Surrogate-model predictions

## α-aluminum(III) oxide, Cl–Cu defect pair (Cl_O–Cu_i)
estimated DFT-HSE06 results
E_bind (positive if bound) for Cl_O^{-1} + Cu_i^{-1} -> (Cl_O–Cu_i)^{-2}: 0.85 eV

## 3C-SiC in F-43m, Ti on C's site next to interstitial Cu
surrogate DFT-HSE06 results
E_bind (positive if bound) for EF at the VBM: -0.02 eV

## ferroelectric orthorhombic hafnium(IV) oxide, Se–Li defect pair (Se_O–Li_i)
ML-estimated DFT-HSE06 results
E_bind (positive if bound) for Se_O^{+4} + Li_i^{+1} -> (Se_O–Li_i)^{+5}: -0.29 eV

## 2H-aluminium nitride, As–B defect pair (As_N–B_Al)
ML-predicted DFT-HSE06 results
E_bind (positive if bound) for EF at the VBM: 1.94 eV